Approximate values from a learned model for possibly hypothetical materials (not simulated directly):

ML-r²SCAN+rVV10 run on monoclinic YAlS3 (space group C2/c) finished: estimated band gap = 2.7 eV
ML-r²SCAN on a learned potential's paths run on tetragonal Ta3Tl3Fe2Si (space group P4/mmm), Tl hopping between interstitial positions, path: the easiest finished: migration barrier = 0.3 eV
ML-r²SCAN+rVV10 run on MoSi2(101)/SrY2O4(001) (remark: this method failed a lab check) finished: work of separation = 1.4 J/m²
ML-r²SCAN run on W2GaC (space group R3m) finished: estimated band gap = 0.0 eV
ML-r²SCAN+rVV10 with HSE06 band edges run on tetragonal AgInSe2 (space group I-42d), vacancy on the Ag sublattice (remark: further charges may be stable) finished: transition level above valence band (0/-1) = 0.0 eV
ML-r²SCAN run on La2Al3Si (space group Pmm2), neutral Al vacancy, Al-rich finished: formation energy = 1.5 eV
ML-r²SCAN run on tetragonal CsLiTeO4 (space group I-4) finished: electron effective mass = 0.7 m_e
ML-r²SCAN run on CdSe (space group Pnnm), (010) surface finished: ionization potential = 6.0 eV
ML-r²SCAN with HSE06 band edges run on Au2Ga/Ge(111) Schottky contact (remark: this method failed a lab check) finished: electron barrier = 0.7 eV
ML-r²SCAN+rVV10 run on monoclinic Cs3TiH5PdC5Cl8 (space group P2_1/m), C–H antisite pair, charge: 0 finished: energy to exchange two nearby atoms = 1.6 eV
ML-r²SCAN run on Ba4Ag3Mn (space group Pm), (021) surface finished: surface energy = 0.4 J/m2
ML-r²SCAN+U and HSE06 run on monoclinic MnGa2F8 (space group P2_1/c) finished: static dielectric constant = 6.4